These calculated values have been blurred a little, so none is exact

Formula, Case, Theory, Remark, "Pair binding energy (Fermi level at the host's own trapped hole's level, positive means attraction) [eV]"
m-hafnium(IV) oxide, N–Ti defect pair (N_i–Ti_Hf), approximate hybrid DFT (HSE06), Ti_Hf–N_i(+5) may not be converged; Ti_Hf–N_i can rearrange into a lower defect; N_i can rearrange into a lower defect, 1.12